Surrogate-model predictions

With estimated HSE06, we obtain for the yttrium–sodium complex (Y_{Al}–Naᵢ) in theta-Al₂O₃ a pair binding energy (neutral pair from neutral constituents, energy cost of separating the pair) of 0.34 eV.
Calculations on the arsenic–indium complex (AsC–InC) in cubic diamond (C) with ML-estimated HSE06 yield a pair binding energy (As_{C}⁺¹ + In_{C}⁻¹ -> (As_{C}-In_{C})⁰, energy cost of separating the pair) of -0.53 eV.
Calculations on Br on N's site next to Li on Al's site in wurtzite AlN in P63mc with surrogate HSE06 yield a pair binding energy (Br_{N}⁺² + Li_{Al}⁻¹ -> (Br_{N}-Li_{Al})⁺¹, energy cost of separating the pair) of 2.32 eV.
With estimated HSE06, we obtain for the vacancy–oxygen complex (v_{Hf}–Oᵢ) in o-HfO₂ in Pca2₁, No. 29 a pair binding energy (neutral pair from neutral constituents, energy cost of separating the pair) of 2.22 eV.
With surrogate HSE06, we obtain for the silicon–beryllium complex (Si_{Zr}–Beᵢ) in m-ZrO₂ a pair binding energy (EF at the CBM, energy cost of separating the pair) of 1.13 eV.
Calculations on the chlorine–phosphorus complex (ClSi–PSi) in β-SiC with ML-HSE06 yield a pair binding energy (Cl_{Si}⁺² + P_{Si}⁺¹ -> (Cl_{Si}-P_{Si})⁺³, energy cost of separating the pair) of -0.69 eV.
Calculations on the carbon–calcium complex (CGa–CaGa) in GaN with surrogate HSE06 yield a pair binding energy (neutral pair from neutral constituents, energy cost of separating the pair) of 3.88 eV.
With ML-estimated HSE06, we obtain for the gallium–manganese complex (Ga_{O}–Mnᵢ) in C-type Y₂O₃ a pair binding energy (Ga_{O}⁺⁵ + Mnᵢ⁺³ -> (Ga_{O}-Mnᵢ)⁺⁸, energy cost of separating the pair) of -2.4 eV.
Calculations on interstitial Li next to interstitial O in alpha-quartz SiO2 in P3221 with ML-predicted HSE06 yield a pair binding energy (EF at the CBM, energy cost of separating the pair) of 1.01 eV.
Calculations on Be on In's site next to interstitial vanadium (V, which isn't a vacancy) in bixbyite In2O3 in Ia-3 with ML-estimated HSE06 yield a pair binding energy (neutral pair from neutral constituents, energy cost of separating the pair) of 3.14 eV.
Calculations on the silver–tellurium complex (AgSi–TeSi) in Si with estimated HSE06 yield a pair binding energy (neutral pair from neutral constituents, energy cost of separating the pair) of 2.28 eV.
Calculations on the carbon–phosphorus complex (CO–PO) in ZnO with ML-estimated HSE06 yield a pair binding energy (neutral pair from neutral constituents, energy cost of separating the pair) of 1.37 eV.
With ML-estimated HSE06, we obtain for the tantalum–fluorine complex (Ta_{Hf}–Fᵢ) in HfZrO₄ in Pc, No. 7 (modeled as an ordered alloy) a pair binding energy (neutral pair from neutral constituents, energy cost of separating the pair) of 3.64 eV.
With surrogate HSE06, we obtain for interstitial Li next to interstitial N in β-Ga2O3 in C2/m a pair binding energy (Fermi level at the host's own trapped hole's level, energy cost of separating the pair) of -1.27 eV.
Calculations on the fluorine–gallium complex (FO–GaGe) in α-quartz GeO₂ in P3₁21, No. 152 with ML-predicted HSE06 yield a pair binding energy (neutral pair from neutral constituents, energy cost of separating the pair) of 5.02 eV.
With ML-estimated HSE06, we obtain for the germanium–yttrium complex (GeTi–YSr) in tetragonal SrTiO₃ in I4/mcm, No. 140 a pair binding energy (Fermi level at the host's own trapped hole's level, energy cost of separating the pair) of -0.14 eV.